Formula & Symmetry & Case & Theory & Result \\
\hline
mercury cadmium zinc telluride (Hg2Cd2ZnTe5) & I-4m2 & - & ML-r²SCAN+rVV10 & isotopically pure average lattice thermal conductivity at 300 K (r2SCAN, BTE) 0.8 W m-1 K-1 \\
cadmium difluoride & P42/mnm & temperature: 300 & ML-r2SCAN & isotopically pure average lattice thermal conductivity at 300 K (r2SCAN, BTE) 4 W m-1 K-1 \\
strontium calcium cadmium arsenide (SrCa2Cd6As6) & Pn-3 & 300 K & ML-r²SCAN+rVV10 & lattice contribution to thermal conductivity in the isotopically pure limit 1.1 W m-1 K-1 \\
sodium trivanadate & P21/c & - & ML-r2SCAN & isotopically pure average lattice thermal conductivity at 300 K (r2SCAN, BTE) 2.2 W m-1 K-1 \\
lutetium cobalt oxide (Lu2Co4O9) & P-3c1 & - & ML-r2SCAN & isotopically pure average lattice thermal conductivity at 300 K (r2SCAN, BTE) 13 W m-1 K-1 \\
Sr3H26C19O23 & Amm2 & 300 K & ML-r2SCAN & lattice contribution to thermal conductivity in the isotopically pure limit 1.8 W m-1 K-1 \\
Al3SiHgSb2P3 & C2 & - & ML-r²SCAN+rVV10 & isotopically pure average lattice thermal conductivity at 300 K (r2SCAN, BTE) 5 W m-1 K-1 \\
MnGa2TeS3 & P1 & 300 K & ML-r²SCAN+rVV10 & lattice contribution to thermal conductivity in the isotopically pure limit 7 W m-1 K-1 \\
RbFe(CO3)2 & R3 & 300 K & ML-r²SCAN+U & lattice contribution to thermal conductivity in the isotopically pure limit 2.0 W m-1 K-1 \\
rubidium gadolinium mercury selenide (RbGdHgSe3) & Pmmm & 300 K & ML-r2SCAN & lattice contribution to thermal conductivity in the isotopically pure limit 0.8 W m-1 K-1 \\
zinc aluminum fluoride (ZnAlF5) & C2/c & 300 K & ML-r²SCAN+U & lattice contribution to thermal conductivity in the isotopically pure limit 4 W m-1 K-1 \\
Ag2Ni2ThSiO4(AsO4)2 & I41/acd & temperature: 300 & ML-r2SCAN & isotopically pure average lattice thermal conductivity at 300 K (r2SCAN, BTE) 1.6 W m-1 K-1 \\
silver indium sulfide (AgIn5S8) & P42/n & 300 K & ML-r2SCAN & lattice contribution to thermal conductivity in the isotopically pure limit 1.6 W m-1 K-1 \\
Zr7TiO16 & P1 & - & ML-r2SCAN & isotopically pure average lattice thermal conductivity at 300 K (r2SCAN, BTE) 4 W m-1 K-1 \\
Zn2(SeO3)Cl2 & Pnma & 300 K & ML-r2SCAN & lattice contribution to thermal conductivity in the isotopically pure limit 1.4 W m-1 K-1 \\
cadmium manganese tungsten oxide (CdMn2WO6) & R3 & 300 K & ML-r²SCAN+U & lattice contribution to thermal conductivity in the isotopically pure limit 2.9 W m-1 K-1 \\
MgCF6 & Pmn21 & 300 K & ML-r2SCAN & lattice contribution to thermal conductivity in the isotopically pure limit 2.9 W m-1 K-1 \\
Sr2SnGeO6 & I4/m & 300 K & ML-r2SCAN & lattice contribution to thermal conductivity in the isotopically pure limit 4 W m-1 K-1 \\
CaGa2GeN4 & Pmn21 & temperature: 300 & ML-r2SCAN & isotopically pure average lattice thermal conductivity at 300 K (r2SCAN, BTE) 25 W m-1 K-1 \\
NaTbSiO4 & Pnma & 300 K & ML-r2SCAN & lattice contribution to thermal conductivity in the isotopically pure limit 5 W m-1 K-1 \\
rubidium vanadium selenide (Rb3VSe4) & C2/m & 300 K & ML-r2SCAN & lattice contribution to thermal conductivity in the isotopically pure limit 0.30 W m-1 K-1 \\
cesium lutetium calcium sulfide (CsLuCa6S8) & R-3m & temperature: 300 & ML-r2SCAN & isotopically pure average lattice thermal conductivity at 300 K (r2SCAN, BTE) 5 W m-1 K-1 \\
strontium gallium oxide (SrGa4O7) & P63/m & 300 K & ML-r2SCAN & lattice contribution to thermal conductivity in the isotopically pure limit 6 W m-1 K-1 \\
CePtPbSBr7 & P-1 & 300 K & ML-r²SCAN+rVV10 & lattice contribution to thermal conductivity in the isotopically pure limit 0.4 W m-1 K-1 \\